Estimates, from a fitted model

For each compound: ML-estimated static dielectric constant; ML-estimated thermal conductivity [W/(m K)]; ML-estimated melting temperature T_m [K]
AgBiCrWO8 = 29.2 1.07 1082
strontium holmium tantalum oxide (Sr<sub>2</sub>HoTaO<sub>6</sub>) = 24.8 2.59 2856
aluminum palladium oxide (Al<sub>4</sub>PdO<sub>7</sub>) = 9.0 9.3 1975
Ba1.92Nd0.04Sn0.01Pt0.03MgGe2O7 = 8.6 2.02 1741
magnesium strontium titanium oxide (Mg<sub>0.27</sub>Sr<sub>0.73</sub>TiO<sub>3</sub>) = 273 4.13 2005
barium scandium molybdenum oxide (Ba<sub>3</sub>Sc<sub>2</sub>MoO<sub>9</sub>) = 40.5 3.42 2221
titanium hafnium lead oxide (Ti<sub>0.3</sub>Hf<sub>0.7</sub>PbO<sub>3</sub>) = 167 1.37 1565
bismuth palladium cobalt oxide (Bi<sub>2</sub>Pd<sub>0.92</sub>Co<sub>0.08</sub>O<sub>4</sub>) = 22.0 2.11 1197
Y2MnMgO6 = 16.8 3.10 2105
barium praseodymium tantalum oxide (Ba<sub>2</sub>PrTaO<sub>6</sub>) = 40.3 1.81 2586
KPrTe<sub>2</sub>O<sub>8</sub> = 12.4 2.32 1472
Zn2(BO3)(OH)·H2O = 7.0 2.76 931
Sr<sub>3</sub>La<sub>2</sub>SO<sub>9</sub> = 16.0 1.49 2024
zirconium chloride (Zr<sub>2</sub>Cl<sub>7</sub>) = 5.9 1.92 656
Hf0.92Y0.08O1.943 = 22.8 3.79 2547
nickel tantalum selenide (Ni<sub>4</sub>Ta<sub>2</sub>Se<sub>9</sub>) = 16.8 2.66 1269
samarium titanium niobium oxide (SmTiNbO<sub>6</sub>) = 33.5 2.05 1996
K<sub>0.08</sub>Rb<sub>0.92</sub>BrO<sub>3</sub> = 6.7 0.95 635
Sm(NO<sub>3</sub>)<sub>3</sub> = 6.0 1.56 649
zinc iron oxide (Zn<sub>0.9</sub>Fe<sub>0.1</sub>O) = 9.3 10.3 1862
Sr<sub>2</sub>MgS<sub>7</sub>Si<sub>2</sub> = 9.0 1.19 1358
HgTeO<sub>3</sub> = 14.9 1.05 861
BBrCa2O3 = 7.9 3.28 1641
NaRh(SO4)2 = 6.7 3.64 976